Rough figures, taken from calculations and perturbed at random.

For platinum in iridium at 450 K, the intergranular segregation free energy at the approximate DFT-r2SCAN level of theory is -0.2 eV.
Note that the approximate DFT-r2SCAN intergranular segregation free energy for Tc in Ag at 550 K is 0.10 eV.
[approximate DFT-r2SCAN] The intergranular segregation free energy for lanthanum in molybdenum at 900 K is -2.0 eV.
The intergranular segregation free energy for fluorine in copper at 450 K, according to approximate DFT-r2SCAN, is about -1.03 eV.
Going by approximate DFT-r2SCAN, the intergranular segregation free energy for ruthenium in tungsten at 700 K should be -1.62 eV.
With approximate DFT-r2SCAN, the intergranular segregation free energy for S in Pd at 700 K is about -1.10 eV.
The approximate DFT-r2SCAN value of the intergranular segregation free energy for magnesium in tungsten at 900 K is about -1.13 eV.
Note on germanium in palladium at 650 K: intergranular segregation free energy with approximate DFT-r2SCAN is -0.91 eV.
Property: intergranular segregation free energy; system: palladium in tantalum at 600 K; approximate DFT-r2SCAN value: about -0.60 eV.
We consider Ru in Ta at 700 K, for which the approximate DFT-r2SCAN intergranular segregation free energy is -0.3 eV.
